These calculated values have been blurred a little, so none is exact.

Based on approximate DFT-r2SCAN, the Eb for N_C⁰ + Si_C⁰ ⇌ (N_C–Si_C)⁰ (> 0 is attractive) for the nitrogen–silicon complex (N_C–Si_C) in C (Fd3̄m) is estimated at about 1.06 eV.
For the boron–nitrogen complex (B_Si–N_O) in hafnon (HfSiO₄) (remark: B_Si–N_O(+1) has rearranged away from the named sites), the Eb for B_Si⁰ + N_O¹⁺ ⇌ (B_Si–N_O)¹⁺ (> 0 is attractive) at the approximate DFT-r2SCAN level of theory is about 2.55 eV.
For a system consisting of the carbon–silicon complex (C_O–Si_Hf) in monoclinic HfO₂ (remark: C_O–Si_Hf(+6) has rearranged away from the named sites; C_O–Si_Hf(+6) may not be converged; the host may rearrange around C_O(+6); C_O(+6) may not be converged), the approximate PBE0 Eb for C_O⁶⁺ + Si_Hf⁰ ⇌ (C_O–Si_Hf)⁶⁺ (> 0 is attractive) is 2.71 eV.
Estimated Eb for Sr_La⁰ + Y_La⁰ ⇌ (Sr_La–Y_La)⁰ (> 0 is attractive) for the strontium–yttrium complex (Sr_La–Y_La) in hexagonal La₂O₃ (P3̄m1) (approximate DFT-HSE06): about 0.36 eV.
The approximate DFT-HSE06 result for the Eb for Ag_Cd⁰ + As_Te¹⁺ + h⁺ ⇌ (Ag_Cd–As_Te)²⁺ (> 0 is attractive) of the silver–arsenic complex (Ag_Cd–As_Te) in sphalerite-type CdTe (remark: the host may rearrange around As_Te(+1)) is about 1.21 eV.
Within the approximate DFT-HSE06 approximation, the Eb for La_Hf¹⁻ + Ta_Hf¹⁺ ⇌ (La_Hf–Ta_Hf)⁰ (> 0 is attractive) for the lanthanum–tantalum complex (La_Hf–Ta_Hf) in ordered Hf₀.₅Zr₀.₅O₂ (Pc, alloy in an ordered configuration) takes the value about 0.53 eV.
Within approximate DFT-HSE06, the Eb for Na_Cd¹⁻ + V_Te²⁺ ⇌ (Na_Cd–V_Te)¹⁺ (> 0 is attractive) for Na on Cd's site next to a vacancy of Te in zinc-blende CdTe (F-43m) comes to 0.97 eV.
The Eb for EF at the CBM (> 0 is attractive) for B on Al's site next to B on Al's site in wurtzite AlN (P63mc) (remark: some electrons of B_Al–B_Al(-2) may be the host's own), according to approximate DFT-HSE06, is 0.4 eV.
As for the tin–zirconium complex (Sn_Si–Zr_Si) in alpha-quartz SiO₂ (P3₂21) (remark: the host may rearrange around Sn_Si–Zr_Si(-1)), the Eb for Sn_Si¹⁻ + Zr_Si⁰ ⇌ (Sn_Si–Zr_Si)¹⁻ (> 0 is attractive) with approximate DFT-HSE06 comes out at -0.2 eV.
The Eb for C_Ga¹⁺ + Fᵢ¹⁺ ⇌ (C_Ga–Fᵢ)²⁺ (> 0 is attractive) that approximate DFT-HSE06 assigns to the carbon–fluorine complex (C_Ga–Fᵢ) in hexagonal GaN (remark: C_Ga–F_i(+2) can rearrange into a lower defect; C_Ga–F_i can rearrange into a lower defect; F_i can rearrange into a lower defect) is about 1.2 eV.
Our approximate DFT-HSE06 estimate of the Eb for B_Si¹⁻ + Hf_Si⁰ ⇌ (B_Si–Hf_Si)¹⁻ (> 0 is attractive) for B on Si's site next to Hf on Si's site in α-quartz SiO2 (P3221) is 0.3 eV.
We consider the chlorine–chlorine complex (Cl_O–Cl_O) in cuprite Cu₂O (remark: the host may rearrange around Cl_O(-1)), for which the approximate DFT-HSE06 Eb for Cl_O¹⁻ + Cl_O⁰ ⇌ (Cl_O–Cl_O)¹⁻ (> 0 is attractive) is 1.2 eV.
For reference, the approximate DFT-HSE06 Eb for La_Hf¹⁻ + Hᵢ¹⁻ ⇌ (La_Hf–Hᵢ)²⁻ (> 0 is attractive) for La on Hf's site next to interstitial H in monoclinic HfO2 (P21/c) is -0.03 eV.
